Be(0001) on Sn-ended SrSnO3(010) (orthorhombic perovskite structure); ML-r2SCAN+rVV10 with HSE06 band edges; n-type Schottky barrier 0.48 eV
Pt(001)–scheelite-type HfGeO4(112) interface; ML-r2SCAN+rVV10 with HSE06 band edges; n-type Schottky barrier 3.30 eV